The (001) surface plane of Ba2FeO3F (P4/nmm) (from the bulk band edges) was studied in ML-r²SCAN+U, where its ionisation energy equals 3.6 eV.

STAS (Sr3Al3TaSi2O14) was studied in ML-DFT (r2SCAN), where its static dielectric constant κ equals 11.

Ac4Zn3O9 (R32) was studied in ML-DFT (r2SCAN), where its estimated bandgap energy equals 2.6 eV.

Ca5PaN5 (C2/m) was studied in ML-DFT (r2SCAN) (remark: without LO-TO splitting), where its highest-frequency Γ mode without LO–TO splitting equals 571 cm-1.

Within ML-DFT (r2SCAN), BaIn2Se2 (R-3m) (at T = 300 K) is found to have a κ_lat without phonon-isotope scattering of 1.5 W/(m K).

Within ML-DFT (r2SCAN), the (110) surface of TiCu4Zn (F-43m) is found to have a specific surface energy of 1.9 J/m2.

Within ML-HSE06 with spin–orbit coupling, the Si0.25Ge0.6875Sn0.0625/GaAs0.5625Sb0.4375 interface grown on Si0.5Ge0.5(001) (remark: this method failed a lab check) is found to have an electron barrier from the first layer into the second layer of 0.1 eV.

Ni(001)/Ta2Si(101) was studied in ML-r²SCAN+rVV10 (remark: this method failed a lab check), where its W_sep equals 4.9 J/m2.

Within ML-HSE06+D3, a neutral S vacancy in HgCo2S4 (Fd-3m) (S-rich) is found to have a formation enthalpy of 1.9 eV.

Within ML-r²SCAN+rVV10 with HSE06 band edges, a cubic SrS(100)/cubic SrN2O6(110) heterostructure is found to have a hole barrier from the film into the substrate of 3.9 eV.

S on N's site in P3N5 (C2/c) was studied in ML-DD-RSH-CAM (remark: further charges may be stable), where its acceptor ionization energy (0/−) equals 4.0 eV.

Within ML-r²SCAN, quasi-harmonic to first order, Cs2KCrCl6 (Fm-3m) is found to have a r²SCAN orientation-averaged coefficient of linear thermal expansion at room temperature of 30 ppm/°C.